orthorhombic RbHgBrF2 in Cmc21, no. 36; ML-HSE06 hybrid DFT; estimated least direct gap with spin-orbit coupling: 3.36 eV
K5NaF6 in C2/m; ML-HSE06 hybrid DFT; estimated least direct gap with spin-orbit coupling: 8.17 eV
Y2BiRhO6 in P21/c; ML-HSE06 hybrid DFT; estimated least direct gap with spin-orbit coupling: 2.77 eV
cubic Ti3Pt3As4 in I-43d, no. 220; ML-HSE06 hybrid DFT; estimated least direct gap with spin-orbit coupling: 1.41 eV
Rb3PbBr5 in P212121; ML-r2SCAN+rVV10; estimated least direct gap with spin-orbit coupling: 3.37 eV
orthorhombic Li2CuCl9 in Amm2, no. 38; ML-r2SCAN+rVV10; estimated least direct gap with spin-orbit coupling: 0.64 eV
triclinic Na2SiSe3 in P-1, no. 2; ML-HSE06 hybrid DFT; estimated least direct gap with spin-orbit coupling: 3.19 eV
trigonal AgAsS3 in P3m1, no. 156; ML-HSE06 hybrid DFT; estimated least direct gap with spin-orbit coupling: 1.07 eV
monoclinic magnesium zirconium trioxide (MgZrO3) in C2/c, no. 15; ML-GW (G₀W₀@r2SCAN); estimated least direct gap with spin-orbit coupling: 6.93 eV
cubic Ra2PbWO6 in Fm-3m, no. 225; ML-r2SCAN meta-GGA; estimated least direct gap with spin-orbit coupling: 2.29 eV
monoclinic Ba5CaSe6 in C2/m, no. 12; ML-HSE06 hybrid DFT; estimated least direct gap with spin-orbit coupling: 2.87 eV
orthorhombic BaSc2Te4 in Cmcm, no. 63; ML-r2SCAN+rVV10; estimated least direct gap with spin-orbit coupling: 0.44 eV
Ba4N2ICl in R-3m; ML-HSE06 hybrid DFT; estimated least direct gap with spin-orbit coupling: 1.87 eV
tetragonal Ca2TeF2 in I4/mmm, no. 139; ML-HSE06 hybrid DFT; estimated least direct gap with spin-orbit coupling: 3.14 eV
monoclinic BaMg3Si4O12 in Cm, no. 8; ML-HSE06 hybrid DFT; estimated least direct gap with spin-orbit coupling: 6.58 eV
tetragonal BaSnAs2Se8 in I-4, no. 82; ML-r2SCAN+rVV10; estimated least direct gap with spin-orbit coupling: 1.10 eV